ML-r2SCAN+rVV10 predicts that amorphous Ge46Sn30Ga24 oxide (remark: a learned potential made the glass) has a modulus of elasticity in tension of 89 GPa. ML-r2SCAN+U gives LaO<sub>6</sub>Sr<sub>2</sub>U (Imm2, No. 44) an effective mass of electrons of 3 m_0. ML-r2SCAN gives the (210) surface of Mg7ZnCd8Te4Se12 (P1) a γ<sub>surf</sub> of 0.4 J m⁻². an ML model of a dielectric-dependent hybrid + spin-orbit coupling predicts that the β-Al<sub>1.25</sub>In<sub>0.25</sub>Ga<sub>0.5</sub>O<sub>3</sub>/β-(Al<sub>0.25</sub>Ga<sub>0.75</sub>)<sub>2</sub>O<sub>3</sub> heterojunction on a (−201) β-AlIn<sub>0.25</sub>Ga<sub>0.75</sub>O<sub>3</sub> substrate (remark: this method failed a lab check) has a valence band offset ΔE<sub>v</sub> (positive if lower in β-Al<sub>0.5</sub>Ga<sub>1.5</sub>O<sub>3</sub>) of -0.1 eV. ML-r2SCAN gives Ge<sub>3</sub>Y<sub>5</sub> (I4/mcm, No. 140) a plasma energy of 1.8 eV. ML-HSE06 + spin-orbit coupling predicts that the In<sub>0.25</sub>Ga<sub>0.75</sub>As<sub>0.3125</sub>Sb<sub>0.6875</sub>/InAlP (In fraction 0.25) heterojunction on a (001) GaAs substrate (remark: this method failed a lab check) has a conduction band offset ΔE<sub>c</sub> (positive if lower in In<sub>0.25</sub>Ga<sub>0.75</sub>As<sub>0.3125</sub>Sb<sub>0.6875</sub>) of -0.1 eV. ML-r2SCAN+rVV10 predicts that tetragonal titanium trialuminide (001)/tetragonal copper gallium diselenide (103) (remark: this method failed a lab check) has an interfacial work of separation of 2.1 J m⁻². ML-HSE06 gives La on Zr's site in Zr3CO4 (R-3m) (remark: further charges may be stable) a (1+/0) CTL above the VBM of 0.2 eV.